Estimates, from a fitted model

# ML-estimated band gap [eV]; ML-estimated static dielectric constant; ML-estimated highest phonon frequency ω_max [cm^-1]; ML-estimated enthalpy of formation [eV/atom]
K2SnI6: 1.52, 8.8, 177, -1.0
Mg0.01Ga0.99As0.99Se0.01: 1.41, 13.0, 281, -0.41
CaCdGeS4: 3.04, 10.9, 412, -1.1
Sb2Te2.96S0.04: 0.28, 209, 173, -0.12
Nb2HgRh2BrO9: 1.76, 16.6, 811, -1.8
Eu3BeO4.84Sb0.16: 2.17, 18.5, 632, -3.2
NaCd5InSiSe9: 2.00, 10.4, 413, -0.72
Fe2PbO4: 2.11, 21.7, 764, -1.5
Sr2MoO5: 3.51, 13.8, 888, -2.8
Hf0.15Ti0.85Se2: 0.08, 68, 299, -1.2
Ca2ZnCu2(SO)2: 2.75, 18.6, 568, -1.8
Co(CO)2: 3.14, 5.1, 2050, -0.68
Cs4F12Fe3Pb (Pnma, no. 62): 3.52, 9.1, 472, -2.7
RbTl2P2Cl7: 3.36, 10.5, 478, -1.1
PrSrSeO: 1.52, 15.2, 384, -2.8
CeS1.9Te0.1: 1.99, 17.6, 335, -2.1